Estimates, from a fitted model

BAu exhibits an ML-estimated melting point of 1100 kelvin.
Al0.13Ga0.87N (space group P63mc) exhibits an ML-estimated high-frequency permittivity of 5.1.
Gd4Se3S4 exhibits an ML-estimated band gap energy of 1.02 electron volts.
Na2NiCl4 exhibits an ML-estimated melting point of 880 kelvin.
Mg0.95Sn0.05 exhibits an ML-estimated C_44 of 15.2 GPa.
LaAl2Pd5 exhibits an ML-estimated Debye temperature Θ_D of 268 K.
ordered Ca0.5Sr0.5Fe2O4 exhibits an ML-estimated highest phonon frequency of 747 cm-1.
Ba3Ga0.8In0.2Se4Cl exhibits an ML-estimated band gap energy of 2.68 electron volts.
Ta0.15V0.85N exhibits an ML-estimated bulk modulus B of 317 GPa.
Ta0.15Mo0.85B2 exhibits an ML-estimated Debye temperature Θ_D of 562 K.
CeFe4Lu12 exhibits an ML-estimated C11 of 78 GPa.
V0.8P0.2O2 exhibits an ML-estimated thermal conductivity k of 1.52 W m⁻¹ K⁻¹.
Ba3Te3NO8 exhibits an ML-estimated band gap energy of 3.04 electron volts.
Y0.95Ho0.05 exhibits an ML-estimated elastic constant C33 of 72 GPa.
CdSiN2 exhibits an ML-estimated band gap energy of 3.13 electron volts.
Cs0.01Rb1.99TeBr6 (#225) exhibits an ML-estimated bulk modulus B of 14.8 GPa.